amorphous Ni61Ta24Zr15 oxide | ML-r2SCAN+rVV10 (remark: a learned potential made the glass) | Young's modulus: 110 GPa
Co1 Ge1 Sr1 Zn2 in P4/mmm | ML-r2SCAN | predicted band gap: 0.00 eV
C1 Cu1 Hg1 In1 S4 in I4̄ | ML-r2SCAN+rVV10 | mean lattice thermal conductivity with one isotope of each element at 300 K by the Boltzmann equation in r2SCAN: 0.83 W/(m K)
Ga1 Ge1 Ir1 Yb1 in Pnma | ML-r2SCAN | predicted band gap: 0.00 eV
film of magnesium fluoride (101) on SrCaGe(100) | ML-r2SCAN+rVV10 with HSE06 band edges | valence offset (film less substrate): -7.14 eV
RbLuBeS3 in Cmcm | ML-r2SCAN | shear modulus: 22.6 GPa
Cr1 Ge1 S3 Se1 Tl1 in R3̄, Tl–Ge antisite pair, charge: 0 | ML-r2SCAN | energy to exchange two nearby atoms: 2.48 eV
P4 Zn1 in P4₁2₁2, Hᵢ defect, at the chemical potential limit most favorable to the defect | ML-r2SCAN with HSE06 band edges (remark: further charges may be stable) | formation energy with Fermi level in mid gap: 1.26 eV
(0001) Al1 Nb3 O6 surface in R3̄ | ML-r2SCAN | surface energy: 1.16 J/m²
a-Zn₀.₆Ti₀.₄O₁.₀₂N₀.₂₅/4H-SiC | ML-r2SCAN with hybrid band edges (remark: a learned potential made the glass; this method failed a lab check) | electron barrier: -0.47 eV
amorphous Si61Mg39 oxynitride with 23% N | ML-r2SCAN (remark: a learned potential made the glass) | formation energy: -2.45 eV/atom
Al4 Nb4 Ni1 Si1 in Cm | ML-r2SCAN | formation energy: -0.51 eV per atom
a-HfLuOxNy (Hf:Lu = 93:7, O:N = 50:50) | ML-r2SCAN+rVV10 (remark: a learned potential made the glass) | Young's modulus: 163 GPa
MgTe₀.₈₇₅Se₀.₁₂₅–Mg₀.₁₈₇₅Cd₀.₈₁₂₅Te heterointerface, (001) orientation, at the in-plane lattice constant of CdTe | ML-HSE06 + SOC (remark: this method failed a lab check) | electron barrier from the first layer into the second: -0.73 eV
Y0.5Bi0.5GaO3/K0.5Ag0.5Ta0.25Sb0.75O3 on BaTiO3(001) | an ML model of a dielectric-dependent hybrid + SOC (remark: this method failed a lab check) | hole barrier from the first layer into the second: 0.85 eV
monolayer HfS2 on As(01-12) | ML-r2SCAN+rVV10 | unrelaxed work of separation: 0.34 J/m²
a-Al₀.₅₃Ge₀.₄₇O₁.₇₃₅ | ML-r2SCAN (remark: a learned potential made the glass) | formation energy: -2.60 eV/atom
Al1 Bi1 S3 in Pm | ML-r2SCAN | electronic permittivity by r2SCAN: 6.74
(211̄) Cs2 Pu1 Se4 Y1 surface in P2/m, from the bulk band edges | ML-HSE06 | ionization energy: 4.23 eV
Ti₈C₅(0001)/KHgF₃(100) Schottky contact | ML-r2SCAN+rVV10 with HSE06 band edges (remark: this method failed a lab check) | electron barrier: -0.25 eV
a-Ta₀.₆₆Nb₀.₂₅Ga₀.₀₉O₂.₄₁ | ML-r2SCAN (remark: a learned potential made the glass) | static dielectric constant: 18.6
Cr2 Mn1 Pd1 in F4̄3m | ML-r2SCAN | predicted band gap: 0.00 eV
(303̄2) Ga1 Ge1 Hf1 surface in P6̄2m | ML-r2SCAN | work function: 4.19 eV
Ba1 Hf1 in P6₃/mmc | ML-r2SCAN | phonon-limited resistivity at 300 K: 75 μΩ cm